Rough figures, taken from calculations and perturbed at random

formula	symmetry	system	method	remark	result
ZnSe	-	+1 state of Ni atom at an interstitial site, zinc-blende, unpaired electrons: 1	approximate r2SCAN	The search reached its limit of time before it had tried every likely hop, so a lower path is likelier than usual	long-range migration barrier (in all three dimensions) 0.17 eV
MoS2	-	+2 state of interstitially diffusing Ti, bulk 2H, unpaired electrons: 2	approximate r2SCAN	r2SCAN's barrier changed by -0.16 eV from the smaller supercell to the larger, so it may not be converged in the cell's size	kinetic barrier to long-range diffusion (within the (0 0 1) plane) 1.01 eV
zinc-blende InP	F-43m	N on P's site next to Zn on In's site	approximate HSE06	-	binding energy evaluated at mid-gap -0.32 eV
α-quartz SiO2	-	K at an interstitial site and substitutional S on the O site side by side	approximate HSE06	S_O–K_i(+2) is lower with its parts further apart	stabilization energy of the pair in S_O(+1) + K_i(+1) → S_O–K_i(+2) -1.01 eV
h-BN	P63/mmc	B on N's site next to Si on B's site	approximate HSE06	-	+1/0 thermodynamic level (from VBM) 2.51 eV
Al2O3	-	vacancy-mediated C_O (V_O partner) with charge 0, θ-phase	approximate r2SCAN	r2SCAN's barrier changed by +0.39 eV from the smaller supercell to the larger, so it may not be converged in the cell's size	migration enthalpy (along [0 1 0]) 3.04 eV
wurtzite GaN	-	complex of carbon at a gallium site and oxygen replacing a nitrogen atom	approximate HSE06	-	binding energy at E_F = mid-gap 0.76 eV
GaSb	-	Be(Ga) diffusing via V(Ga) with charge -4, zinc-blende	approximate HSE06	The guest and the vacancy have formal charges of one sign, so they may repel, and be kept together only by the definition	energy barrier for diffusion (excluding formation) (in all three dimensions) 1.61 eV